Estimates, from a fitted model

# ML-estimated fundamental band gap [electron volts]; ML-estimated Debye temperature [K]; ML-estimated polycrystalline shear modulus [GPa]
K2Zr(AsS3)2 | 1.91 230 14.4
Er2Cu2S5 | 1.92 270 31.2
PBiSe2O8 [P21/c] | 3.81 290 26.7
GeO0.1Se0.9 | 1.24 220 18.6
V3P2O9 | 1.09 540 58
La2Hg3Se6 | 1.47 170 19.0
Nd4Cr0.6Se2.4O4 | 1.93 310 49.2
ScAsS4 | 2.20 260 14.5
CaLa2S2.4Se1.6 | 2.59 260 30.5
Cu2Mo3O8 | 0.56 470 71
indium monofluoride (InF) | 1.72 190 13.3
CaCu3La4O12 | 1.07 430 68
LiLaCu2O4 [Pmn21, no. 31] | 1.51 430 57
Cd0.03Cu0.97O | 1.41 340 37.2
Be0.85O0.15 | 1.85 1200 128
Na0.14K0.86Ag2PS4 | 2.91 220 14.5
Ho0.99Eu0.01ScO3 | 5.88 520 92
BaSeTeO6 | 3.53 260 21.2
Na2Al2SnS6 | 2.87 240 11.8
Na2SeSiO5 | 5.33 440 30.5
Pb3Sb2S8 | 1.48 180 15.8
Gd2Sc4SrS8Se2 | 1.82 310 36.1
SrSb2Ta2O11 | 3.74 380 56
Mn2TeBr2O3 | 3.27 220 16.3